# Learned estimates of DFT results (not calculations)

Al0.6875Ga0.3125As0.5P0.5/In0.3125Ga0.6875P on GaP(110) by ML-HSE06 + spin-orbit coupling (remark: this method failed a lab check) → electron barrier from Al0.6875Ga0.3125As0.5P0.5 into In0.3125Ga0.6875P 0.22 eV
WPtAg (#166) by ML-r2SCAN meta-GGA → resistivity ρ at 300 K 12.1 μΩ·cm
LaRu2 on ZnTe(001) by ML-r2SCAN meta-GGA → interfacial energy γ -1.14 J/m²
CsNdS2 (#166), Br on the S site (Br_S), in the growth that favours it most by ML-r²SCAN with HSE06 band edges (remark: further charges may be stable) → formation energy (EF = Eg/2) -0.57 eV